Surrogate-model predictions

estimated r²SCAN predicts that Mo migration by the vacancy mechanism in Ga2O3 (space group C2/m) (β-phase, on Ga's site, paired with a vacancy of Ga, charge -2) has a migration barrier of 2.75 eV.
estimated HSE06 predicts that Al migration by the vacancy mechanism in InP (space group F-43m) (zinc-blende, on In's site, paired with a vacancy of In, charge -3) has a migration barrier of 2.35 eV.
estimated HSE06 gives Ru migration by the interstitial mechanism in HfO2 (space group Pca21) (polar orthorhombic, charge +1) a migration barrier of 2.63 eV.
ML-estimated HSE06 predicts that interstitial ruthenium (Ru$_{\mathrm{i}}$) diffusion in gallium(III) antimonide (space group F$\bar{4}$3m) (zinc-blende, charge state 0) has a migration barrier of 0.81 eV.
ML-predicted HSE06 predicts that N migration by the vacancy mechanism in SiC (space group F-43m) (3C, on Si's site, paired with a vacancy of Si, charge +2) has a migration barrier of 7.07 eV.
ML-estimated r²SCAN predicts that interstitial iron (Fe$_{\mathrm{i}}$) diffusion in aluminium nitride (space group P6$_3$mc) (wurtzite, charge state +3) has a migration barrier of 2.13 eV.
estimated r²SCAN predicts that vacancy-mediated sodium diffusion on the silicon sublattice in cobalt disilicide (space group Fm$\bar{3}$m) (fluorite-type) has a migration barrier of 2.19 eV.
surrogate r²SCAN gives interstitial scandium (Sc$_{\mathrm{i}}$) diffusion in stannous oxide (space group P4/nmm) (tetragonal, charge state +3) a migration barrier of 0.94 eV.